Estimates only: a machine-learned model predicted what each named method would give, and no value below is a calculation or measurement. Some random noise has been added.

In the case of the first-neighbour pair formed by a single Au atom replacing La and the O monovacancy in hexagonal La2O3, the pair stabilization energy (energy saved by combining two neutral defects into a neutral complex) from estimated HSE06 is 5.20 eV.
For the binding energy (separated minus paired, all defects neutral) for the 1NN complex of one Hf atom in place of a host Si atom with Na at an interstitial site in Si3N4 (P63/m), the estimated HSE06 value is 0.7 eV.
With the estimated HSE06 functional, the pairwise binding energy for rutile GeO2 containing an extra Zr atom between lattice sites and Mn at an interstitial site as nearest neighbours (remark: all defects neutral) works out to about 0.35 eV.
With estimated HSE06, the pair binding energy (neutral charge states, negative if unbound) for a single P atom replacing O next to an interstitial Au atom in β-Ga2O3 is about 0.1 eV.
With exchange and correlation described by estimated HSE06, the neutral complex binding energy for Mn at an interstitial site as a nearest neighbour of a single B interstitial in Si2N2O (Cmc21) is 4.2 eV.
Modelling the Sn_In substitutional defect immediately neighbouring Ta at a site normally held by In in crystalline InGaZnO4, with Ga and Zn ordered in rows with estimated HSE06, one finds that the pairing energy (isolated neutral defects minus neutral pair, positive if bound) is -0.3 eV.
The pair stabilization energy (energy saved by combining two neutral defects into a neutral complex) obtained with estimated HSE06 for the 1NN complex of a single Ni adatom with the Bi_Mo substitutional defect in monolayer MoS2 is 2.2 eV.
Modelling one F atom in place of a host O atom paired with the Ag_i defect at nearest-neighbour distance in ZnO (P63mc) (remark: all defects neutral) with estimated HSE06, one finds that the binding energy is about 0.6 eV.
The short answer is that the estimated HSE06 binding energy (separated minus paired, all defects neutral) for a defect pair in La2O3 (P-3m1) with Sb on the O sublattice next to a single La vacancy is 4.1 eV.
Density functional theory with estimated HSE06 puts the binding energy (neutral pair relative to its separate neutral parts, positive if bound) for an extra S atom between lattice sites as a nearest neighbour of As occupying one N site in bulk hexagonal BN at 2.09 eV.
As for a defect pair in CdTe with P at a site normally held by Te next to substitutional Ag on the Cd site, the neutral binding energy (referenced to the two isolated neutral defects, positive if pairing is favoured) with estimated HSE06 comes out at 0.1 eV.
The value we adopt for the estimated HSE06 defect binding energy (pair and separate parts all uncharged, positive means bound) of substitutional Zr on the Ga site next to F at a site normally held by Sb in zinc-blende GaSb is 2.03 eV.
If estimated HSE06 is used for the nearest-neighbour pair of Co at an interstitial site and substitutional As on the O site in fluorite CeO2, the resulting pair stabilization energy (energy saved by combining two neutral defects into a neutral complex) is about 2.02 eV.
What does estimated HSE06 give for the defect-defect binding energy of the Li_i defect as a nearest neighbour of the Ru_i defect in InP (F-43m) (remark: all defects neutral)? about 1.0 eV.
For the pair binding strength (energy by which the neutral pair lies below its separate neutral constituents) for the nearest-neighbour configuration of one vanadium atom in an interstitial position and H substituting for N in BN (F-43m), the estimated HSE06 value is 5.77 eV.
[estimated HSE06] The binding energy (energy released when two neutral defects form a neutral pair) for Pt at a site normally held by Y as a nearest neighbour of the Sc interstitial in bixbyite Y2O3 is about 4.9 eV.
